All results below come from a machine-learned surrogate that estimates what the named method would give; none is a calculation or measurement. Some random noise has been added.

[surrogate r2SCAN+rVV10] The relaxed work of adhesion for In(101) deposited over 8.6 atoms of S per square nanometre on Al-ended aluminium diboride-type AlB2(0001) (remark: this method has passed no lab check, and failed one on pairs that react) is 0.4 J/m².
For a film of Cu(001) on pseudobrookite-type Ta3N5(110) with 8.9 atoms of B per square nanometre at the interface (remark: not checked against measurements), surrogate r2SCAN gives the work of adhesion (energy per area to part the interface into relaxed surfaces, leaving the impurity where the energy is lower) as about 1.0 J/m2.
We report the surrogate HSE06 pair stabilization energy (energy saved by combining two neutral defects into a neutral complex) for a single Ru interstitial and Au at an interstitial site on neighbouring sites in zinc-blende BAs as 1.7 eV.
Based on surrogate HSE06, the total binding energy (fully separated minus clustered, neutral charge states throughout) for a vacancy decorated with three Ga and one Te on adjacent substitutional sites in Ge is estimated at 4.3 eV.
According to surrogate r2SCAN, the dopant segregation energy (positive if the dopant prefers the semiconductor interior to every interface site) for C at a site normally held by Si where V (bcc) meets Si(110) (remark: an idealized interface) equals -1.8 eV.
Evaluating the separation energy per unit area (after relaxation, impurity kept on the side that minimizes the energy) for a layer of Pt(111) on a substrate of tetragonal zirconia-type ZrO2(001) with 7.7 atoms/nm² of S sandwiched between them (remark: this method failed a lab check: a work of adhesion's change between two substrates) with surrogate r2SCAN+rVV10 gives 0.3 J/m².
Checked the surrogate r2SCAN work of adhesion (energy per area to part the interface into relaxed surfaces, leaving the impurity where the energy is lower) for Bi(0001) bonded to ZrO2(101) (tetragonal zirconia structure) with 1.2e15 atoms/cm² of B in between (remark: not checked against measurements) and got 0.44 J/m².
For the incremental interstitial binding energy of the complex formed when one Ag atom in an interstitial position joins a vacant site bordered by one Se in substitutional positions in germanium (remark: all defects neutral), surrogate HSE06 yields about 3.20 eV.
What does surrogate r2SCAN+rVV10 give for the impurity-modified work of separation of TiN(001) on TiSi-ended Ti5Si3(0001) (Mn5Si3 structure) with an amount of Mg equivalent to 0.47 ML trapped beneath the film (remark: this method has passed no lab check, and failed one on pairs that react)? 2.0 J/m².
Surrogate HSE06 | a vacant O site paired with substitutional Ru on the Zr site at nearest-neighbour distance in monoclinic ZrO2 | pair binding energy (neutral charge states, negative if unbound) | about 3.4 eV
The pairwise binding energy obtained with surrogate HSE06 for the nearest-neighbour pair of a single Ni atom replacing Si and a substitutional S atom in silicon (remark: all defects neutral) is 1.9 eV.
The predicted work of adhesion (energy per area to part the interface into relaxed surfaces, leaving the impurity where the energy is lower) for an interface holding 3.8 atoms/nm² of S between Cd(0001) and MoSi2(110) (molybdenum disilicide structure) (remark: not checked against measurements), using surrogate r2SCAN, is about 0.29 J/m².
For interstitial Ta placed at the FeB4 (relaxed from COD 1512396)-on-SiGe(001) interface (remark: an idealized interface), we find the surrogate r2SCAN interface segregation energy (referenced to the dopant inside the semiconductor, negative if the best interface site attracts it) to be about -3.4 eV.
